Predictions of a model fitted to DFT

Calculations on one titanium and one calcium atom with their lattice sites swapped in orthorhombic Ca₂TiO₄ in Pna2₁ (charge: 0) with ML-r2SCAN yield a close anti-site pair energy of 2.16 eV.